Surrogate-model predictions

Pnma PtSi(101) on Pnma GdScO3(100) was studied in ML-r2SCAN+rVV10 (remark: this method failed a lab check: work of separation), where its work of separation per unit area equals 1.41 J m⁻².
tetragonal Pd4Se (100) covered by C15 ZrW2 (110) was studied in ML-r2SCAN+rVV10, where its work of separation per unit area equals 5.25 J m⁻².
Au(111) on Si-ended W5Si3(110) (W5Si3 structure) was studied in ML-r2SCAN+rVV10 (remark: this method has passed no lab check, and failed one on pairs that react), where its interface separation energy equals 2.28 J m⁻².
rock-salt LiH (100) covered by hexagonal Ru2B3 (10-12) was studied in ML-r2SCAN+rVV10 (remark: this method failed a lab check: work of separation), where its work of separation per unit area equals 1.83 J m⁻².
P4/mmm CoPt(100) on P-62m CaAgP(10-10) was studied in ML-r2SCAN+rVV10 (remark: this method failed a lab check: work of separation), where its work of separation per unit area equals 3.14 J m⁻².
cubic BeS (111)B covered by cubic ZrO2 (111) was studied in ML-r2SCAN+rVV10, where its work of separation per unit area equals 1.15 J m⁻².
Within ML-r2SCAN+rVV10, orthorhombic Pd2B (101) covered by WC-type ZrTe (10-11) is found to have a work of separation per unit area of 2.81 J m⁻².
Within ML-r2SCAN+rVV10, P63/mmc Co(10-11) on I4/mmm Ca2ZnN2(110) (remark: this method failed a lab check: work of separation) is found to have a work of separation per unit area of 2 J m⁻².
cubic CoSi2 (111) covered by tetragonal WB (001) was studied in ML-r2SCAN+rVV10, where its work of separation per unit area equals 3.51 J m⁻².
rhombohedral Bi (0001) covered by L12 VRh3 (100) was studied in ML-r2SCAN+rVV10, where its work of separation per unit area equals 2.45 J m⁻².
Within ML-r2SCAN+rVV10, trigonal ZrS2 (0001) covered by rhombohedral CaCO3 (10-14) is found to have a work of separation per unit area of 0.32 J m⁻².
P63/mmc Ru(10-11) on R-3m RbTbSe2(10-14) was studied in ML-r2SCAN+rVV10 (remark: this method failed a lab check: work of separation), where its work of separation per unit area equals 1.58 J m⁻².
P63/mmc Zr(10-11) on Fm-3m Cu(110) was studied in ML-r2SCAN+rVV10, where its work of separation per unit area equals 3.54 J m⁻².
F-43m GaSb(100) on I4/mmm K2MgH4(001) was studied in ML-r2SCAN+rVV10, where its work of separation per unit area equals 0.33 J m⁻².
Within ML-r2SCAN+rVV10, P4/mcc NbTe4(110) on P63/mmc Zn(0001) is found to have a work of separation per unit area of 0.46 J m⁻².
Within ML-r2SCAN+rVV10, Fm-3m Al(110) on P63/m LaBr3(10-10) (remark: this method failed a lab check: work of separation) is found to have a work of separation per unit area of 0.29 J m⁻².
chalcopyrite CuInTe2 (001) covered by L12 NbIr3 (100) was studied in ML-r2SCAN+rVV10 (remark: this method failed a lab check: work of separation), where its work of separation per unit area equals 3.05 J m⁻².
cubic RuAl (111) covered by orthorhombic V6Si5 (011) was studied in ML-r2SCAN+rVV10, where its work of separation per unit area equals 5.15 J m⁻².
Within ML-r2SCAN+rVV10, C15 ScNi2 (100) covered by cubic Nb3Al2C (110) is found to have a work of separation per unit area of 4.11 J m⁻².
the NbC (110) (rock salt type)–Tl (0001) interface was studied in ML-r2SCAN+rVV10 (remark: this method has passed no lab check, and failed one on pairs that react), where its interface separation energy equals 1.81 J m⁻².
Within ML-r2SCAN+rVV10, cubic GaSb (111)B covered by hexagonal Al5C3N (0001) is found to have a work of separation per unit area of 0.62 J m⁻².
1:2 ordered perovskite Ba3MgNb2O9 (0001) covered by fcc Au (100) was studied in ML-r2SCAN+rVV10 (remark: this method failed a lab check: work of separation), where its work of separation per unit area equals 0.9 J m⁻².
rhombohedral NaHoS2 (0001) covered by fcc Pt (100) was studied in ML-r2SCAN+rVV10 (remark: this method failed a lab check: work of separation), where its work of separation per unit area equals 0.72 J m⁻².
bcc Nb (111) covered by orthorhombic HfTe5 (010) was studied in ML-r2SCAN+rVV10, where its work of separation per unit area equals 2.11 J m⁻².